Machine-learning estimates, not calculations

Task: estimate the ML-predicted HSE06 result for an O self-interstitial paired with interstitial K in alpha-aluminum(III) oxide.
Answer: binding energy of the complex (Fermi level at the conduction band minimum, energy cost of separating the pair) 0.76 eV

Q: What does ML-HSE06 give for interstitial Cr next to interstitial vanadium (V, which isn't a vacancy) in α-quartz SiO2 (P3221)?
A: The binding energy of the complex ((Crᵢ-vanadiumᵢ)⁺³ from Crᵢ⁺¹ + vanadiumᵢ⁺², energy cost of separating the pair) is -1.24 eV.

Task: estimate the ML-estimated HSE06 result for La on Ga's site next to Mg on Ga's site in zinc-blende GaAs (F-43m).
Answer: binding energy of the complex (Fermi level at the valence band maximum, energy cost of separating the pair) 0.02 eV

Task: estimate the estimated HSE06 result for Ga on In's site next to La on In's site in zinc-blende InP (F-43m).
Answer: binding energy of the complex (Fermi level at the conduction band minimum, energy cost of separating the pair) 0.09 eV

Q: What does estimated HSE06 give for interstitial vanadium paired with interstitial F in tetragonal strontium titanium trioxide?
A: The binding energy of the complex (neutral pair from neutral constituents, energy cost of separating the pair) is 2.54 eV.

Task: estimate the estimated HSE06 result for Sn substituting for C paired with As substituting for Si in 4H-carborundum.
Answer: binding energy of the complex ((As_Si-Sn_C)⁺² from As_Si⁺¹ + Sn_C⁺¹, energy cost of separating the pair) -0.27 eV

Task: estimate the ML-estimated HSE06 result for Mg on Hf's site next to Si on O's site in monoclinic HfO2 (P21/c).
Answer: binding energy of the complex ((Mg_Hf-Si_O)⁻² from Mg_Hf⁻² + Si_O⁰, energy cost of separating the pair) 0.81 eV

Task: estimate the ML-estimated HSE06 result for interstitial Cu paired with substitutional Ag in diamond cubic elemental silicon.
Answer: binding energy of the complex ((Ag_Si-Cuᵢ)⁰ from Ag_Si⁻¹ + Cuᵢ⁺¹, energy cost of separating the pair) 0.99 eV

Q: What does surrogate HSE06 give for interstitial Be paired with Li substituting for Ti in rutile (titanium(IV) oxide)?
A: The binding energy of the complex ((Li_Ti-Beᵢ)⁺¹ from Li_Ti⁻¹ + Beᵢ⁺², energy cost of separating the pair) is 0.53 eV.

Q: What does ML-estimated HSE06 give for Y substituting for Ga paired with Be substituting for Ga in hexagonal gallium mononitride?
A: The binding energy of the complex ((Be_Ga-Y_Ga)⁻¹ from Be_Ga⁻¹ + Y_Ga⁰, energy cost of separating the pair) is 0.2 eV.

Q: What does surrogate HSE06 give for interstitial Cl paired with Cd substituting for B in h-boron nitride (P6₃/mmc)?
A: The binding energy of the complex (neutral pair from neutral constituents, energy cost of separating the pair) is 3.91 eV.

Q: What does estimated HSE06 give for C on O's site next to Sb on Ga's site in β-Ga2O3 (C2/m)?
A: The binding energy of the complex (neutral pair from neutral constituents, energy cost of separating the pair) is 2.03 eV.

Task: estimate the ML-HSE06 result for a Sb monovacancy paired with C substituting for Ga in zincblende gallium(III) antimonide.
Answer: binding energy of the complex (neutral pair from neutral constituents, energy cost of separating the pair) 1.32 eV

Q: What does ML-estimated HSE06 give for Se on O's site next to a vacancy of Ge in α-quartz GeO2 (P3121)?
A: The binding energy of the complex ((Se_O-V_Ge)⁰ from Se_O⁰ + V_Ge⁰, energy cost of separating the pair) is 5.09 eV.

Task: estimate the ML-predicted HSE06 result for Cl on Se's site next to Si on Zn's site in zinc-blende ZnSe (F-43m).
Answer: binding energy of the complex (Fermi level at the valence band maximum, energy cost of separating the pair) -1.01 eV

Q: What does estimated HSE06 give for Re on Zr's site next to interstitial H in monoclinic ZrO2 (P21/c)?
A: The binding energy of the complex ((Re_Zr-Hᵢ)⁰ from Re_Zr⁺¹ + Hᵢ⁻¹, energy cost of separating the pair) is 0.78 eV.

Q: What does surrogate HSE06 give for Ca substituting for In paired with Al substituting for Ga in indium gallium zinc oxide (InGaZnO₄) (P2/m) (atomically ordered alloy)?
A: The binding energy of the complex ((Al_Ga-Ca_In)⁻¹ from Al_Ga⁰ + Ca_In⁻¹, energy cost of separating the pair) is 0 eV.

Q: What does estimated HSE06 give for B on Y's site next to Ba on Y's site in cubic Y2O3 (Ia-3)?
A: The binding energy of the complex (neutral pair from neutral constituents, energy cost of separating the pair) is 1.23 eV.

Task: estimate the ML-HSE06 result for interstitial Fe paired with interstitial Cl in rutile tin(IV) oxide.
Answer: binding energy of the complex (neutral pair from neutral constituents, energy cost of separating the pair) 0.48 eV

Q: What does ML-HSE06 give for interstitial Be paired with a S monovacancy in 2H-tungsten(IV) sulfide?
A: The binding energy of the complex (neutral pair from neutral constituents, energy cost of separating the pair) is 2.18 eV.

Q: What does ML-estimated HSE06 give for Ba on Ge's site next to Sn on Ge's site in diamond-cubic Ge (Fd-3m)?
A: The binding energy of the complex ((Ba_Ge-Sn_Ge)⁺² from Ba_Ge⁺² + Sn_Ge⁰, energy cost of separating the pair) is 0.33 eV.

Q: What does ML-HSE06 give for Se substituting for O paired with N substituting for O in A-type lanthanum sesquioxide?
A: The binding energy of the complex ((N_O-Se_O)⁺⁷ from N_O⁺⁵ + Se_O⁺², energy cost of separating the pair) is 0.17 eV.

Q: What does ML-estimated HSE06 give for W substituting for Al paired with Nb substituting for Al in wurtzite aluminium nitride?
A: The binding energy of the complex (neutral pair from neutral constituents, energy cost of separating the pair) is 0.98 eV.

Task: estimate the estimated HSE06 result for interstitial Ni paired with Al substituting for Mo in molybdenite (moly disulfide) (P6₃/mmc).
Answer: binding energy of the complex ((Al_Mo-Niᵢ)⁻¹ from Al_Mo⁻² + Niᵢ⁺¹, energy cost of separating the pair) 1.42 eV